# ML estimates for materials that may not exist (not simulated directly)

* ZrIr6Mo4 (P-6m2): ML-DFT-r2SCAN formation energy -0.4 eV/atom
* rhombohedral Ni$_4$SiS$_2$ (R$\bar{3}$m): ML-DFT-r2SCAN formation energy -0.4 eV/atom
* CdZnS4 (P-4): ML-DFT-r2SCAN formation energy -0.5 eV/atom
* tetragonal Ca$_3$Y$_3$MgIn$_3$ (P4/nmm): ML-DFT-r2SCAN formation energy -0.4 eV/atom
* Ba2CaInIr2Rh2 (Pmm2): ML-DFT-r2SCAN formation energy -0.3 eV/atom
* VCu4Ga3 (P4/mmm): ML-DFT-r2SCAN formation energy -0.1 eV/atom
* orthorhombic Ni$_2$Ti$_2$MnBeAlSi (Fmmm): ML-DFT-r2SCAN formation energy -0.5 eV/atom
* monoclinic Ba$_3$Sr$_2$La$_2$ (C2/m): ML-DFT-r2SCAN formation energy 0.1 eV/atom